Machine-learning estimates, not calculations

1. wurtzite BeO, nearest-neighbor pair of an extra, interstitial Co atom and P in place of one O atom: ML-estimated HSE06 complex binding energy, P_O(0) + Co_i(+2) → P_O–Co_i(+2) 2 eV
2. antiferrodistortive SrTiO3, aluminum atom occupying a titanium site paired with substitutional molybdenum on the strontium sublattice: estimated HSE06 (remark: shallow levels aren't counted) thermodynamic -1/-2 level above the valence band 3.37 eV